Estimates, from a fitted model

Columns: ML-estimated thermal conductivity [W/(cm K)]; ML-estimated Debye temperature [kelvin]; ML-estimated melting point [kelvin]; ML-estimated formation enthalpy [eV/atom]
BeAl1.96Cr0.04O4, 0.252, 1032, 2223, -3.40
Zn1.69Cd0.0256Cu1.2544As2O8, 0.0325, 381, 1249, -1.47
SrGeSe3, 0.0084, 209, 1094, -1.14
La2GeFe2O8, 0.0275, 415, 1696, -2.64
Mn0.97Co0.018Ba0.002Mg0.005CO3, 0.0409, 524, 1319, -1.84
VPSe (Immm), 0.0430, 425, 1446, -0.72
Na5HoGeN4, 0.0263, 391, 1255, -0.56
BeSnP2, 0.193, 441, 1393, -0.28
Zr5Mn3P, 0.0331, 340, 1723, -0.53
K2Te4Ni3, 0.0162, 156, 1083, -0.53
SrFPbAuSe3 (P4/nmm), 0.0054, 162, 975, -1.24
ZnP, 0.0311, 380, 1174, -0.30
Tl4Bi6O5, 0.066, 129, 787, -0.69
Ca3Co13Sb2, 0.163, 316, 1408, -0.19
Ba2Bi2O2S3, 0.0095, 206, 1332, -1.66
Gd0.9Sc0.1VO4, 0.072, 407, 1940, -3.15
Al2BaGeS6 (R3), 0.0102, 291, 1323, -1.37
KAg3S2, 0.00470, 190, 1069, -0.50
Al3Co5S12, 0.0451, 412, 1392, -0.80
LaSeI, 0.0097, 173, 1495, -2.06
AsClO, 0.0203, 192, 422, -1.09
In4Te2Rh, 0.079, 184, 923, -0.36
LaAlSe3, 0.0097, 249, 1446, -1.69
NdCo4As12, 0.0367, 394, 1398, -0.40
La2ZnSi2O8, 0.0226, 445, 1848, -3.33
Mg2Pd12As7, 0.085, 215, 1184, -0.51
Dy1.9Tb0.1O2Se, 0.050, 346, 2294, -3.52
Sr3Hf2In6Si3O22, 0.0173, 402, 1991, -2.79
Ba3Hf2S7, 0.0096, 269, 1841, -2.14
Li3Ca3WN5, 0.0325, 471, 1551, -0.99
InSbNi, 0.400, 255, 1147, -0.26
Cu0.41Mn0.59SeO3, 0.0202, 303, 953, -1.21